Estimates for ideal, clean interfaces

tetragonal MoSi2(001) deposited on body-centered tetragonal In(110) / ML-estimated r²SCAN+rVV10 / work of interfacial separation: 1.63 J/m2
I-42d ZnGeP2(110) on F-43m NbRuSb(110) / ML-estimated r²SCAN+rVV10 / work of interfacial separation: 2.12 J/m2
cubic Ca(100) deposited on orthorhombic Sr2Ta2O7(010) / ML-estimated r²SCAN+rVV10 (remark: this method failed a lab check: work of separation) / work of interfacial separation: 1.35 J/m2
tetragonal V3B2(110) deposited on cubic RuAl(110) / ML-estimated r²SCAN+rVV10 / work of interfacial separation: 6.36 J/m2
fluorite-type PtIn2(110) deposited on hexagonal Pd2Ge(10-10) / ML-estimated r²SCAN+rVV10 / work of interfacial separation: 2.31 J/m2
cubic AcH2(110) deposited on tetragonal Nb4O5(100) / ML-estimated r²SCAN+rVV10 / work of interfacial separation: 1.82 J/m2
Pm-3m HoTl(100) on C2/m CuAl(001) / ML-estimated r²SCAN+rVV10 / work of interfacial separation: 3.18 J/m2
P42/mnm IrO2(100) on Immm Ti3B4(001) / ML-estimated r²SCAN+rVV10 / work of interfacial separation: 5.38 J/m2
tetragonal MoSi2(001) deposited on hexagonal MoS2(0001) / ML-estimated r²SCAN+rVV10 (remark: this method failed a lab check: work of separation) / work of interfacial separation: 0.5 J/m2
P213 RhSi(111) on Fd-3m TiW(111) [bcc (111)] / ML-estimated r²SCAN+rVV10 / work of interfacial separation: 5.14 J/m2
B20 PdGa(100) deposited on fcc Pd(100) / ML-estimated r²SCAN+rVV10 / work of interfacial separation: 3.44 J/m2
orthorhombic HfSi(001) deposited on orthorhombic Pt2Ge3(100) / ML-estimated r²SCAN+rVV10 / work of interfacial separation: 2.89 J/m2
orthorhombic LaScO3(001) deposited on orthorhombic SiS2(010) / ML-estimated r²SCAN+rVV10 / work of interfacial separation: 0.33 J/m2
hexagonal NiSb(10-10) deposited on orthorhombic NbB(001) / ML-estimated r²SCAN+rVV10 / work of interfacial separation: 2.31 J/m2
cubic ScPt(110) deposited on double perovskite Ca3WO6(010) / ML-estimated r²SCAN+rVV10 (remark: this method failed a lab check: work of separation) / work of interfacial separation: 1.87 J/m2
Pm-3m PrMg(100) on Pm-3m Rb3AuO(100) / ML-estimated r²SCAN+rVV10 (remark: this method failed a lab check: work of separation) / work of interfacial separation: 0.98 J/m2